{"formula": "orthorhombic ZrMn", "sg": "Cmcm", "case": "(170) face", "xc": "ML-r2SCAN+rVV10", "E_vac − E_F [eV]": 3.73}
{"formula": "GaPdSnGe", "sg": "Cmcm", "case": "(001) surface", "xc": "ML-DFT-r2SCAN", "E_vac − E_F [eV]": 4.39}